Surrogate-model predictions

monoclinic HfO2 (space group P21/c), interstitial N next to interstitial Na / ML-predicted HSE06 (remark: shallow levels aren't counted) / (0/2−) transition level above the valence band: 3.47 eV